rhombohedral Te4MgO5 (No. 166)
functional: ML-r2SCAN+rVV10
ΔEf: -1.1 eV atom⁻¹

orthorhombic Li2ScVO4 (No. 44)
functional: ML-r2SCAN+U
valence-band hole effective mass: 7 m_e

monoclinic GaAlTeS (No. 9), (010) surface
functional: ML-r2SCAN
γ_surf: 0.5 J/m²

AgPd deposited on a-HfO2
functional: ML-r2SCAN
remark: a learned potential made the glass; this method failed a lab check
WF_eff: 4.5 eV

hexagonal Zr2Ta6O19 (No. 193)
functional: ML-r2SCAN
ΔEf: -3.2 eV atom⁻¹

Sn(100)–ZnTiO3(0001) interface
functional: ML-r2SCAN+rVV10
remark: this method failed a lab check
ideal work of separation: 0.7 J/m²

half-Heusler LiInSi, Sc-for-Si substitution, in the growth regime where the defect forms most readily
functional: ML-r2SCAN with HSE06 band edges
remark: further charges may be stable
defect formation energy E^f for a mid-gap Fermi level: 2.4 eV

amorphous Si0.67B0.17Al0.08Zn0.08O1.8
functional: ML-r2SCAN
remark: a learned potential made the glass
static dielectric constant: 4.3

monoclinic Sc14O20(SO4) (No. 8), Zr-for-Sc substitution
functional: an ML model of the study of a defect (r2SCAN, against HSE06's band edges)
remark: further charges may be stable
defect formation energy (DFE) with EF at the center of the band gap, under defect-favoring growth conditions: -0.4 eV

GaN(110) [F-43m]/NaHoS2(0001) [R-3m] heterostructure, lattice match 2
functional: ML-r2SCAN+rVV10 with HSE06 band edges
remark: 4f levels left out
hole barrier from GaN into NaHoS2: -1.2 eV

Mg2ScY3S8 (R-3m)
functional: ML-HSE06
predicted band gap: 3.0 eV

CaScGe2 (C222)
functional: ML-r2SCAN, quasi-harmonic to first order
r2SCAN-calculated average linear thermal expansivity at T = 300 K: 14 10⁻⁶/K

orthorhombic (H3O)4AgHfF12 (No. 36)
functional: ML-r2SCAN+rVV10
predicted band gap: 1.0 eV

PtSi(101) [Pnma]/SnF3(110) [Fm-3m], lattice match 2
functional: ML-r2SCAN+rVV10
remark: this method failed a lab check
ideal work of separation: 0.7 J/m²

orthorhombic Mo3OS5 (No. 36), Nb-for-Mo substitution
functional: ML-HSE06
remark: further charges may be stable
acceptor ionization energy (-1/0): 0.1 eV

monoclinic Na2CdGe2S6 (No. 9)
functional: ML-r2SCAN
remark: without LO-TO splitting
top zone-centre optical mode: 423 cm-1